Estimates for ideal, clean interfaces

Pm-3m CoAl(100) on I4/mmm In(110) by estimated r²SCAN+rVV10 -> work per unit area to separate the interface into two free surfaces 3.7 J m-2
Ir₃Si (101)/cubic LaAlO₃ (110) by estimated r²SCAN+rVV10 (remark: this method failed a lab check: work of separation) -> work per unit area to separate the interface into two free surfaces 1.6 J m-2
film of Ni (111) on Mo₂N (100) by estimated r²SCAN+rVV10 (remark: this method has passed no lab check, and failed one on pairs that react) -> reversible work per unit area to separate the interface into two free surfaces 3.8 J m-2
R-3m Sb(0001) on Pm-3m SrTiO3(110) by estimated r²SCAN+rVV10 (remark: this method failed a lab check: work of separation) -> work per unit area to separate the interface into two free surfaces 0.4 J m-2
Nb (100)/Xe (100) by estimated r²SCAN+rVV10 (remark: this method failed a lab check: work of separation) -> work per unit area to separate the interface into two free surfaces 0.2 J m-2
P4/mmm FeNi(001) on P63/mmc BN(0001) by estimated r²SCAN+rVV10 (remark: this method failed a lab check: work of separation) -> work per unit area to separate the interface into two free surfaces 0.9 J m-2
P-31m Ta2N(0001) on Fm-3m PtIn2(111) by estimated r²SCAN+rVV10 -> work per unit area to separate the interface into two free surfaces 3 J m-2
Au (110)/NdGa₂ (101̄1) by estimated r²SCAN+rVV10 -> work per unit area to separate the interface into two free surfaces 2.7 J m-2
Ti₈C₅ (011̄5)/Nb₆C₅ (111̄) by estimated r²SCAN+rVV10 -> work per unit area to separate the interface into two free surfaces 4.4 J m-2
Ru (101̄1)/ilmenite-type CaSnO₃ (0001) by estimated r²SCAN+rVV10 (remark: this method failed a lab check: work of separation) -> work per unit area to separate the interface into two free surfaces 1 J m-2
PtS (110)/CuBSe₂ (101) by estimated r²SCAN+rVV10 -> work per unit area to separate the interface into two free surfaces 1.5 J m-2
Im-3m Nb(100) on P4/nmm PrOCl(001) by estimated r²SCAN+rVV10 (remark: this method failed a lab check: work of separation) -> work per unit area to separate the interface into two free surfaces 0.8 J m-2